Within an ML model of a learned potential, SrSiOxNy glass (Sr:Si = 56:44, O:N = 72:28) is found to have a mass density of 3.9 g/cc.